To the reader: each result here is what a machine-learned model estimates the named functional would give, not a calculation or measurement. Some random noise has been added.

Modelling the Te-on-As substitution directly beside B at a site normally held by Al in AlAs (F-43m) (remark: all defects neutral) with ML-HSE06, one finds that the defect-pair binding energy is 0.53 eV.
Based on ML-HSE06, the association energy (energy released on pairing, with all species neutral) for one Pt atom in place of a host Ti atom directly beside interstitial Ta in anatase TiO2 is estimated at 4.3 eV.
We report the ML-HSE06 neutral-state binding energy for the 1NN complex of the Zr monovacancy with W occupying one Si site in zircon, ZrSiO4 as 5.0 eV.
For the neutral complex binding energy of Co on the Cd sublattice and Mo at an interstitial site in adjacent positions in the zinc-blende CdTe lattice, ML-HSE06 yields 2.4 eV.
For an interstitial Na atom paired with the Au_i defect at nearest-neighbour distance in bulk 2H-WS2, the ML-HSE06 pair stabilization energy (energy saved by combining two neutral defects into a neutral complex) is 0.9 eV.
ML-HSE06 predicts the complex binding energy (sum of the two neutral formation energies minus that of the neutral pair) for an interstitial B atom and Cd substituting for Sn side by side in SnO to be 1.11 eV.
